Properties predicted by machine learning for real and hypothetical materials (not calculations)

Zr6AsCl15 (space group Im-3m), (211) surface, from the bulk band edges by ML-r2SCAN meta-GGA => IP 4.90 eV
RuK2O4(101) (space group No. 62), from the bulk band edges by ML-r2SCAN meta-GGA => IP 4.33 eV
Zn2SSe (space group Pmc21), (110) surface, from the bulk band edges by ML-HSE06 hybrid DFT => IP 6.48 eV
Sr2ZnRhO6 (space group Fm-3m), (100) surface, from the bulk band edges by ML-r2SCAN meta-GGA => IP 4.60 eV